Surrogate-model predictions (not calculations)

ML-r2SCAN+rVV10 shifted to the HSE06 gap gives RbLiCu2Br4 [I222] a refractive index at 589 nm of 1.8.
ML-r2SCAN shifted to the HSE06 gap predicts that CaP2O6 [P42/mnm] has a refractive index at 589 nm of 1.7.
ML-r2SCAN shifted to the HSE06 gap gives HfC2O2N2 [R3c] a refractive index at 589 nm of 1.9.
ML-r2SCAN+U shifted to the HSE06 gap gives CoScGa2O6 [C2/c] a refractive index at 589 nm of 2.1.
ML-r2SCAN+rVV10 shifted to the HSE06 gap gives Y2Al2As3P [P4_2/mnm] a refractive index at 589 nm of 3.8.
ML-r2SCAN shifted to the HSE06 gap predicts that Ba2CaO3 [P-1] has a refractive index at 589 nm of 1.9.
ML-r2SCAN+rVV10 shifted to the HSE06 gap predicts that Ca2AsAt [R-3m] has a refractive index at 589 nm of 2.8.
ML-r2SCAN+U shifted to the HSE06 gap gives Cu2NiTeO6 [I2_12_12_1] a refractive index at 589 nm of 2.2.